Machine-learning estimates, not calculations

Calculations on P2/c GdTaO4(010) on I4/mmm RbAgO(110) with surrogate r2SCAN+rVV10 yield a work of separation of 0.6 J/m^2.
With surrogate r2SCAN+rVV10, we obtain for orthorhombic Ni2Si(001) with a hexagonal Ti2AlN(0001) overlayer a work of separation of 4.9 J/m^2.
Calculations on rhombohedral Pd20Te7(11-20) with a cubic ZrRh3(100) overlayer with surrogate r2SCAN+rVV10 yield a work of separation of 3.5 J/m^2.
Calculations on Pm-3m LuMg(100) on Cmcm Ta3N5(110) with surrogate r2SCAN+rVV10 (remark: this method failed a lab check: work of separation) yield a work of separation of 2.9 J/m^2.
With surrogate r2SCAN+rVV10, we obtain for trigonal SrMg2Bi2(0001) with a cubic Au(110) overlayer (remark: this method failed a lab check: work of separation) a work of separation of 1.9 J/m^2.
With surrogate r2SCAN+rVV10, we obtain for cubic NdHg(111) with an orthorhombic Fe3C(110) overlayer a work of separation of 2.8 J/m^2.
Calculations on cubic BaO(100) with a tetragonal Zr3Te(110) overlayer with surrogate r2SCAN+rVV10 (remark: this method failed a lab check: work of separation) yield a work of separation of 1.7 J/m^2.
With surrogate r2SCAN+rVV10, we obtain for cubic ZnTe(110) with a hexagonal Hf(10-10) overlayer (remark: this method failed a lab check: work of separation) a work of separation of 2 J/m^2.
Calculations on TaN(10-11) [P-6m2] with a tetragonal Hf2Ge(211) overlayer with surrogate r2SCAN+rVV10 yield a work of separation of 3.7 J/m^2.
Calculations on Pmn21 WTe2(001) on Fm-3m Cs2GeF6(111) with surrogate r2SCAN+rVV10 (remark: this method failed a lab check: work of separation) yield a work of separation of 0.2 J/m^2.
With surrogate r2SCAN+rVV10, we obtain for orthorhombic SrGa2Te4(010) with a hexagonal Zr(10-11) overlayer (remark: this method failed a lab check: work of separation) a work of separation of 1.7 J/m^2.
With surrogate r2SCAN+rVV10, we obtain for hexagonal YGa2(0001) with a cubic TbTe(100) overlayer a work of separation of 1.5 J/m^2.
Calculations on cubic Pt(100) with an orthorhombic NiB(110) overlayer with surrogate r2SCAN+rVV10 yield a work of separation of 4 J/m^2.
With surrogate r2SCAN+rVV10, we obtain for cubic PaAs(100) with an orthorhombic Cr3C2(100) overlayer a work of separation of 3.5 J/m^2.
With surrogate r2SCAN+rVV10, we obtain for tetragonal FePt(001) with a cubic Co2MnGa(110) overlayer a work of separation of 4.8 J/m^2.
Calculations on cubic Pt(111) with a cubic ThGe(100) overlayer with surrogate r2SCAN+rVV10 yield a work of separation of 3.9 J/m^2.
Calculations on trigonal BaMg2P2(0001) with an orthorhombic Cu3Al(001) overlayer with surrogate r2SCAN+rVV10 (remark: this method failed a lab check: work of separation) yield a work of separation of 1.4 J/m^2.
Calculations on the Ga(010)/rock salt-type HfN(110) interface with surrogate r2SCAN+rVV10 (remark: this method has passed no lab check, and failed one on pairs that react) yield a work of separation of 2.6 J/m^2.
Calculations on cubic Ir(111) with a cubic CoSi2(111) overlayer with surrogate r2SCAN+rVV10 yield a work of separation of 4.5 J/m^2.
Calculations on cubic RhSi(111) with an orthorhombic Y4C5(010) overlayer with surrogate r2SCAN+rVV10 yield a work of separation of 3.3 J/m^2.
With surrogate r2SCAN+rVV10, we obtain for tetragonal Ni3P(100) with a hexagonal Cd(0001) overlayer a work of separation of 1.9 J/m^2.
With surrogate r2SCAN+rVV10, we obtain for R-3m HgIn(01-12) on Pnma Cd2GeAs4(001) (remark: this method failed a lab check: work of separation) a work of separation of 0.7 J/m^2.
With surrogate r2SCAN+rVV10, we obtain for the V(110)/orthorhombic perovskite-type YAlO3(010) interface (remark: this method failed a lab check: a work of adhesion's change between two substrates) a work of separation of 3.1 J/m^2.
With surrogate r2SCAN+rVV10, we obtain for Pnma LaGaO3(100) on P-4m2 InGaSb2(100) [zincblende (110)] a work of separation of 0.7 J/m^2.